These calculated values have been blurred a little, so none is exact.

With approximate r2SCAN+rVV10, the work per unit area to rigidly separate the interface for 1L-WSe₂ on a TiC(100) electrode is 0.5 J/m2.
The value we adopt for the approximate r2SCAN+rVV10 work per unit area to rigidly separate the interface of 1L-PtTe₂ on an Al(111) electrode is 0.86 J/m2.
Using approximate r2SCAN+rVV10, we find that the work per unit area to rigidly separate the interface for 1L-PtSe₂ on a Hf(101̄0) electrode (remark: the sheet didn't stay whole) is about 4.31 J/m2.
In the case of 1L-BiOCl on a NbC(100) electrode, the work per unit area to rigidly separate the interface from approximate r2SCAN+rVV10 is about 0.12 J/m2.
Result for Al3Pt on amorphous Al2O3 (remark: a learned potential made the glass), approximate r²SCAN level, unrelaxed Wad: about 1.67 J/m2.
The unrelaxed Wad for largely disordered PbPd deposited on amorphous Al₂O₃, with 4.5 O/nm² at the interface (remark: a learned potential made the glass), according to approximate r²SCAN, is about 1.86 J/m2.
When crystalline HfWN₂ deposited on amorphous HfO₂, with 4.5 O/nm² at the interface (remark: a learned potential made the glass) is treated with approximate r²SCAN, the unrelaxed Wad is about 4.80 J/m2.
If approximate r2SCAN+rVV10 is used for 1L-SnO on a Co(101̄0) electrode (remark: the sheet didn't stay whole), the resulting work per unit area to rigidly separate the interface is about 1.6 J/m2.
Density functional theory with approximate r²SCAN puts the unrelaxed Wad for crystalline Al₃Ta deposited on amorphous ZrO₂, with 7 O/nm² at the interface (remark: a learned potential made the glass) at 2.9 J/m2.
If you need the work per unit area to rigidly separate the interface for 1L-GeSe on a Ta₂Se electrode, approximate r2SCAN+rVV10 gives 0.11 J/m2.
Based on approximate r²SCAN, the unrelaxed Wad for IrPt deposited on amorphous ZrO₂ (remark: a learned potential made the glass) is estimated at 2.14 J/m2.
For monolayer WSSe (Se side down) on RuAl(110), the work per unit area to rigidly separate the interface at the approximate r2SCAN+rVV10 level of theory is 1.1 J/m2.
For a system consisting of NbTi deposited on amorphous ZrO₂ (remark: a learned potential made the glass), the approximate r²SCAN unrelaxed Wad is about 4.18 J/m2.
For largely disordered LuTi deposited on amorphous HfO₂ (remark: a learned potential made the glass), approximate r²SCAN gives the unrelaxed Wad as 4.7 J/m2.
[approximate r2SCAN+rVV10] The work per unit area to rigidly separate the interface for monolayer MoTe2 on Fe(110) is 0.8 J/m2.
Question: For 1L-phosphorene on a Nb(100) electrode (remark: the sheet didn't stay whole), what is the work per unit area to rigidly separate the interface in approximate r2SCAN+rVV10? Answer: about 6.36 J/m2.
The approximate r²SCAN result for the unrelaxed Wad of largely disordered Zn3W on amorphous ZrO2 with 2 O/nm² between them (remark: a learned potential made the glass) is 2.1 J/m2.
